interface of Ge with AlAs1−xSbx (x = 0.25) on a (001) Al0.75Ga0.25As substrate | ML-HSE06 + spin-orbit coupling (remark: this method failed a lab check) | CBO (AlAs0.75Sb0.25 − Ge) -0.06 eV
tetragonal Nb5Te4 (100)/β-Mg2Si (111) interface | ML-r²SCAN+rVV10 with HSE06 band edges (remark: this method failed a lab check) | n-type barrier height 0.44 eV
B3 Cr2 Ti2 [C2/m, #12], Ti–Cr antisite pair, charge: 0 | ML-r²SCAN | close anti-site pair energy 0.93 eV
Fe6 Hf5 Sc1 [Immm, #71], (011)-oriented surface | ML-r²SCAN | electron work function 3.55 eV
Cmce KO(010) on Pnma BaH2(100) | ML-r²SCAN+rVV10 (remark: this method failed a lab check) | interfacial work of separation 0.50 J/m2
iridium (Ir) [Fm-3m, #225], Mg in dilute solid solution | ML-r²SCAN | solution energy referenced to the solute's elemental chemical potential -0.77 eV
erbium cobaltate perovskite, (111)-oriented surface | ML-RPBE | O adsorption energy (RPBE) 1.82 eV
Ag10 Co5 La12 S1 Te1 [Pnma, #62] | ML-r²SCAN | resistivity ρ at 300 K 179 micro-ohm cm
amorphous Hf–Al–Ta–O (15.2 at.% Hf, 13.5 at.% Al, 5.9 at.% Ta and 65.4 at.% O) | ML-r²SCAN+rVV10 (remark: a learned potential made the glass) | Young's modulus (Y) 143 GPa
Zn (0001) contact to ZrNCl monolayer | ML-r²SCAN+rVV10 | ideal work of separation (unrelaxed) 0.31 J/m2
Au5 Y6 Zn1 [Cmmm, #65], neutral yttrium vacancy, Y-rich conditions | ML-r²SCAN | ΔEf 2.12 eV
F1 H7 Rb8 S4 Se3 [P-1, #2], (01-1)-oriented surface | ML-r²SCAN+rVV10 | surface energy σ 0.24 J/m2
amorphous NiNbTaB (atomic ratio Ni:Nb:Ta:B = 57:25:7:11) | ML-r²SCAN (remark: a learned potential made the glass) | density 9.45 g/cm^3
Dy2 Ni12 P7 [P-6, #174] | ML-r²SCAN | enthalpy of formation -0.81 eV/atom
Mg1 Se3 Ti1 [R-3, #148], Mg(i) migration, ion charge: 2, path: the easiest | ML-r²SCAN on a learned potential's paths | migration barrier Em 1.04 eV
Co3 Ge1 Ta2 [P6_3/mmc, #194], (11-20)-oriented surface | ML-r²SCAN | electron work function 4.40 eV
LiTl2PaS4 [P2/m] | ML-r²SCAN and r²SCAN+rVV10 | total (electronic + ionic) dielectric constant 27.6
Fr1 Ga2 S4 Zn1 [Cmcm, #63] | ML-r²SCAN+rVV10 | predicted band gap Eg 0.30 eV
Tl(0001) on BP(110) (zinc blende structure) | ML-r²SCAN+rVV10 with HSE06 band edges | n-type barrier height 1.23 eV
amorphous Zr–Sc–O (29.1 at.% Zr, 5.1 at.% Sc and 65.8 at.% O) | ML-r²SCAN+rVV10 (remark: a learned potential made the glass) | Young's modulus (Y) 141 GPa
interface of InxGa1−xP (x = 0.6875) with Al0.5Ga0.5As0.75Sb0.25 on a (001) AlAs0.3125P0.6875 substrate | ML-HSE06 + spin-orbit coupling (remark: this method failed a lab check) | CBO (Al0.5Ga0.5As0.75Sb0.25 − In0.6875Ga0.3125P) 0.08 eV
Ge1 Ir4 La16 Sn3 [I422, #97] | ML-r²SCAN | predicted band gap Eg 0.00 eV
Ag1 Pt1 Sr1 [P-6m2, #187] | ML-r²SCAN | incompressibility 69 GPa
amorphous In–Hf–Ga–Si–O (30.2 at.% In, 4.7 at.% Hf, 2.3 at.% Ga, 1.6 at.% Si and 61.2 at.% O) | ML-r²SCAN+rVV10 (remark: a learned potential made the glass) | Young's modulus (Y) 111 GPa